Within ML-DFT (r2SCAN), Ba3SrGa2Au2 (P3m1, trigonal) is found to have a width of the photon-energy range with hyperbolic dispersion of 0.000 eV.